Ca6PrHf4Te3Pt [Cm] by ML-DFT (r2SCAN) -> electrical resistivity times electron mean free path (ρ·λ) for transport along the best axis 27 ×10⁻¹⁶ Ω m²
Ba$_{2}$Fe$_{2}$Mo$_{2}$P$_{3}$S [#160] by ML-DFT (r2SCAN) -> electrical resistivity times electron mean free path (ρ·λ) for transport along the best axis 28 ×10⁻¹⁶ Ω m²
Ba2Fe4GaP3 [I4/mmm] by ML-DFT (r2SCAN) -> electrical resistivity times electron mean free path (ρ·λ) for transport along the best axis 39 ×10⁻¹⁶ Ω m²
Ba2Y [I4/mmm] by ML-DFT (r2SCAN) -> electrical resistivity times electron mean free path (ρ·λ) for transport along the best axis 33 ×10⁻¹⁶ Ω m²
Sc$_{10}$N$_{3}$Zn$_{4}$ [#139] by ML-DFT (r2SCAN) -> electrical resistivity times electron mean free path (ρ·λ) for transport along the best axis 27 ×10⁻¹⁶ Ω m²
CuTi$_{3}$S$_{6}$ [#164] by ML-r2SCAN+rVV10 -> electrical resistivity times electron mean free path (ρ·λ) for transport along the best axis 21 ×10⁻¹⁶ Ω m²
ordered In$_{0.5}$Ga$_{2.5}$Mn [#139] by ML-DFT (r2SCAN) -> electrical resistivity times electron mean free path (ρ·λ) for transport along the best axis 15 ×10⁻¹⁶ Ω m²
Ca$_{2}$Nb$_{2}$Sn$_{3}$ [#12] by ML-DFT (r2SCAN) -> electrical resistivity times electron mean free path (ρ·λ) for transport along the best axis 22 ×10⁻¹⁶ Ω m²
Ti4MnIr5 [Pmmm] by ML-DFT (r2SCAN) -> electrical resistivity times electron mean free path (ρ·λ) for transport along the best axis 8 ×10⁻¹⁶ Ω m²
LaZrZn$_{4}$ [#191] by ML-DFT (r2SCAN) -> electrical resistivity times electron mean free path (ρ·λ) for transport along the best axis 14 ×10⁻¹⁶ Ω m²
La$_{6}$Pb$_{2}$AsSe$_{3}$ [#12] by ML-DFT (r2SCAN) -> electrical resistivity times electron mean free path (ρ·λ) for transport along the best axis 37 ×10⁻¹⁶ Ω m²
Rb$_{2}$MoTa$_{2}$O$_{7}$ [#15] by ML-DFT (r2SCAN) -> electrical resistivity times electron mean free path (ρ·λ) for transport along the best axis 29 ×10⁻¹⁶ Ω m²
Ca$_{3}$Au$_{2}$In$_{9}$ [#71] by ML-DFT (r2SCAN) -> electrical resistivity times electron mean free path (ρ·λ) for transport along the best axis 20 ×10⁻¹⁶ Ω m²
SrMgAl2Zn [Imm2] by ML-DFT (r2SCAN) -> electrical resistivity times electron mean free path (ρ·λ) for transport along the best axis 14 ×10⁻¹⁶ Ω m²
LaZn6Te8 [R-3] by ML-r2SCAN+rVV10 -> electrical resistivity times electron mean free path (ρ·λ) for transport along the best axis 43 ×10⁻¹⁶ Ω m²
ZrNiTePdAu$_{8}$ [#164] by ML-DFT (r2SCAN) -> electrical resistivity times electron mean free path (ρ·λ) for transport along the best axis 16 ×10⁻¹⁶ Ω m²
UBiS [#129] by ML-DFT (r2SCAN) -> electrical resistivity times electron mean free path (ρ·λ) for transport along the best axis 15 ×10⁻¹⁶ Ω m²
La7MgAl16Zn8Ir8 [R-3m] by ML-DFT (r2SCAN) -> electrical resistivity times electron mean free path (ρ·λ) for transport along the best axis 22 ×10⁻¹⁶ Ω m²
Ba9Cu6Si8Ge4 [R-3m] by ML-DFT (r2SCAN) -> electrical resistivity times electron mean free path (ρ·λ) for transport along the best axis 30 ×10⁻¹⁶ Ω m²
Sr$_{2}$AlSi$_{2}$ [#71] by ML-DFT (r2SCAN) -> electrical resistivity times electron mean free path (ρ·λ) for transport along the best axis 12 ×10⁻¹⁶ Ω m²
FeCoGa2 [P4/mmm] by ML-DFT (r2SCAN) -> electrical resistivity times electron mean free path (ρ·λ) for transport along the best axis 17 ×10⁻¹⁶ Ω m²
InZrS2 [R-3m] by ML-r2SCAN+rVV10 -> electrical resistivity times electron mean free path (ρ·λ) for transport along the best axis 13 ×10⁻¹⁶ Ω m²
Ru$_{2}$InO$_{4}$ [#12] by ML-r2SCAN+U -> electrical resistivity times electron mean free path (ρ·λ) for transport along the best axis 21 ×10⁻¹⁶ Ω m²
YbPdSi [#44] by ML-DFT (r2SCAN) -> electrical resistivity times electron mean free path (ρ·λ) for transport along the best axis 14 ×10⁻¹⁶ Ω m²
MnAl$_{3}$In$_{10}$Ag$_{2}$ [#65] by ML-DFT (r2SCAN) -> electrical resistivity times electron mean free path (ρ·λ) for transport along the best axis 15 ×10⁻¹⁶ Ω m²
HfTi$_{2}$Zn$_{9}$ [#166] by ML-DFT (r2SCAN) -> electrical resistivity times electron mean free path (ρ·λ) for transport along the best axis 20 ×10⁻¹⁶ Ω m²
Si4Ge2Pd3Pt21 [C2/m] by ML-DFT (r2SCAN) -> electrical resistivity times electron mean free path (ρ·λ) for transport along the best axis 15 ×10⁻¹⁶ Ω m²
Au$_{3}$Si [#63] by ML-DFT (r2SCAN) -> electrical resistivity times electron mean free path (ρ·λ) for transport along the best axis 16 ×10⁻¹⁶ Ω m²
Mg$_{15}$Mn$_{9}$Ag$_{4}$Bi$_{9}$ [#123] by ML-DFT (r2SCAN) -> electrical resistivity times electron mean free path (ρ·λ) for transport along the best axis 26 ×10⁻¹⁶ Ω m²
MnAsGe [I4/mmm] by ML-DFT (r2SCAN) -> electrical resistivity times electron mean free path (ρ·λ) for transport along the best axis 14 ×10⁻¹⁶ Ω m²
Ta2Ti3Cd15Cu12Mo2 [P3m1] by ML-DFT (r2SCAN) -> electrical resistivity times electron mean free path (ρ·λ) for transport along the best axis 18 ×10⁻¹⁶ Ω m²
La4Rh2Al5 [P2/m] by ML-DFT (r2SCAN) -> electrical resistivity times electron mean free path (ρ·λ) for transport along the best axis 15 ×10⁻¹⁶ Ω m²